Zn6InZr2 (Immm)
functional: ML-r²SCAN
elastic stiffness C13: 66 GPa

orthorhombic Y$_{2}$NiSi$_{3}$ (Fmmm)
functional: ML-r²SCAN
density of electronic states at ε$_{F}$: 0.437 per eV per atom

hexagonal MgIn$_{4}$Rh$_{8}$W (P6/mmm)
functional: ML-r²SCAN
largest intraband plasma frequency: 3.68 eV

tetragonal SrMgZnGa (I4/m)
functional: ML-r²SCAN
real part of the dielectric function at 633 nm: -7.5